At the ML-r2SCAN level, orthorhombic Ca9Cd8Cu4Si4Ge8 in Immm shows a Debye sound velocity vD of 3.09 km s⁻¹.

At the ML-r²SCAN+rVV10 level, trigonal CaZrCl6 (calcium zirconium chloride) in P-31m shows a predicted direct band gap with SOC of 3.67 eV.

At the ML-r²SCAN+rVV10 level, monoclinic PtSn2Te2S2 in C2/m shows a crystal density of 6.88 g/cc.

According to ML-r²SCAN+rVV10, rhombohedral NbGa2Ni3Se6 (niobium gallium nickel selenide) in R3 has a cohesive energy per atom of 4.19 eV atom⁻¹.

According to ML-r2SCAN, rhombohedral Sc6Cu3Ru3CN2 in R-3m has an absorption cross section per unit volume of a small sphere in water from 400 to 700 nm of 17.6 μm²/μm³.

According to ML-r2SCAN, hexagonal SnSN2 in P63/mmc has a second-order elastic constant C12 of 45 GPa.

At the ML-r2SCAN level, tetragonal PrBi2O4Cl in P4/mmm shows a zero-point energy of 46.1 meV/atom.

According to ML-r2SCAN, trigonal Cs2MnGeH6 in P-3m1 has a ΔE to next VB (same spin) of 0.163 eV.

According to ML-r²SCAN+rVV10 shifted to the HSE06 gap, rhombohedral Ba2OSe in R-3m has an index of refraction n for 589 nm light of 2.21.

According to ML-r²SCAN+U shifted to the HSE06 gap, trigonal MgMo3F20 (magnesium molybdenum fluoride) in P-3 has a direct absorption onset at α = 10 μm⁻¹ of 5.67 eV.

According to ML-r2SCAN, orthorhombic LaPd4Rh intermetallic in Cmmm has an ε2^inter(0.75 eV) of 44.6.

According to ML-r2SCAN, rhombohedral La2SbP in R3m has a R at λ = 633 nm of 33.7 %.

At the ML-r2SCAN level, orthorhombic Ti3Zr2Cu intermetallic in Cmmm shows a Debye sound velocity vD of 2.90 km s⁻¹.

At the ML-r2SCAN level, Ba2N in P4/mmm shows a R at λ = 650 nm of 22.4 %.

At the ML-r2SCAN level, orthorhombic Mg3MoN4 (magnesium molybdenum nitride) in Pmn21 shows a hole effective mass along the c axis of 2.29 mₑ.

At the ML-r²SCAN + spin-orbit coupling level, RbH4Cl5 in I41/a shows a SOC-induced conduction-band spin splitting of 0.0 meV.